At the ML-r²SCAN level, monoclinic Hf2Pt4Zn3 (C2/m) shows a rms Fermi velocity of 5.88 ×10⁵ m/s.
At the ML-r2SCAN+rVV10 level, TaWSe4 (P2/m) shows a rms Fermi velocity of 4.16 ×10⁵ m/s.
According to ML-r²SCAN, rhombohedral CaFe3 (R-3m) has a rms Fermi velocity of 2.95 ×10⁵ m/s.
According to ML-r²SCAN, rhombohedral Mn2Ir (R-3c) has a rms Fermi velocity of 3.36 ×10⁵ m/s.
According to ML-r²SCAN, orthorhombic CaCrN3 (Cmcm) has a rms Fermi velocity of 2.21 ×10⁵ m/s.
At the ML-r²SCAN level, rhombohedral PtHf3Ru4 (R-3m) shows a rms Fermi velocity of 4.12 ×10⁵ m/s.
At the ML-r²SCAN level, Y4Ni3Pb4 (R3) shows a rms Fermi velocity of 2.81 ×10⁵ m/s.
At the ML-r²SCAN level, cubic ScHfTiRu3 (Im-3m) shows a rms Fermi velocity of 7.59 ×10⁵ m/s.
At the ML-r²SCAN level, rhombohedral Cu7Al6 (R-3m) shows a rms Fermi velocity of 7.90 ×10⁵ m/s.
According to ML-r²SCAN, monoclinic BaCa2Al2 (P21/m) has a rms Fermi velocity of 2.70 ×10⁵ m/s.
According to ML-r²SCAN, CoAu2Ga8 (P-1) has a rms Fermi velocity of 7.18 ×10⁵ m/s.
According to ML-r²SCAN, Cu21Ni2Ir (Fm-3m) has a rms Fermi velocity of 6.29 ×10⁵ m/s.